{"compound": "WMoS₄", "space_group": "P-6m2", "system": "Ru atom occupying a Mo lattice site (Ru_Mo)", "method": "ML-DD-RSH-CAM", "remark": "further charges may be stable", "(+/0) thermodynamic transition level above the valence band edge [eV]": 0.14}
{"compound": "Mg2Hg3TeS4", "space_group": "I-4m2", "system": "Ni on Mg's site", "method": "ML-DD-RSH-CAM", "remark": "further charges may be stable", "(+/0) thermodynamic transition level above the valence band edge [eV]": 0.29}
{"compound": "CdSiN₂", "space_group": "Pna2₁", "system": "Ta atom occupying a Cd lattice site (Ta_Cd)", "method": "ML-r2SCAN with HSE06 band edges", "remark": "further charges may be stable", "(+/0) thermodynamic transition level above the valence band edge [eV]": 3.01}
{"compound": "TiFeRuSi", "space_group": "F-43m", "system": "H interstitial defect (Hᵢ)", "method": "ML-HSE06", "remark": "further charges may be stable", "(+/0) thermodynamic transition level above the valence band edge [eV]": 1.20}
{"compound": "HgCdSeS", "space_group": "R3m", "system": "F atom occupying a S lattice site (F_S)", "method": "ML-HSE06", "remark": "further charges may be stable", "(+/0) thermodynamic transition level above the valence band edge [eV]": 0.67}
{"compound": "Hf₃ZrO₈", "space_group": "I-42m", "system": "Nb atom occupying a Zr lattice site (Nb_Zr)", "method": "ML-HSE06", "remark": "further charges may be stable", "(+/0) thermodynamic transition level above the valence band edge [eV]": 3.94}
{"compound": "SiP₂S₆", "space_group": "R3", "system": "P vacancy (V_P)", "method": "ML-r2SCAN with HSE06 band edges", "remark": "further charges may be stable", "(+/0) thermodynamic transition level above the valence band edge [eV]": 1.50}
{"compound": "K₃Ge(OH)S₃·H₂O", "space_group": "P-1", "system": "Mn atom occupying a Ge lattice site (Mn_Ge)", "method": "ML-r2SCAN with HSE06 band edges", "remark": "further charges may be stable", "(+/0) thermodynamic transition level above the valence band edge [eV]": 0.96}
{"compound": "GeS2", "space_group": "P42/nmc", "system": "As on Ge's site", "method": "ML-DD-RSH-CAM", "remark": "further charges may be stable", "(+/0) thermodynamic transition level above the valence band edge [eV]": 1.57}
{"compound": "CuGa2AsS2", "space_group": "I-4m2", "system": "Mg on Cu's site", "method": "ML-r2SCAN with HSE06 band edges", "remark": "further charges may be stable", "(+/0) thermodynamic transition level above the valence band edge [eV]": 1.12}
{"compound": "Tl₃ErSe₃", "space_group": "R-3", "system": "Tl vacancy (V_Tl)", "method": "ML-DD-RSH-CAM", "remark": "further charges may be stable; 4f levels left out", "(+/0) thermodynamic transition level above the valence band edge [eV]": 0.01}
{"compound": "Mg₃ScN₃", "space_group": "P4/mmm", "system": "Sn atom occupying a N lattice site (Sn_N)", "method": "ML-HSE06", "remark": "further charges may be stable", "(+/0) thermodynamic transition level above the valence band edge [eV]": 0.81}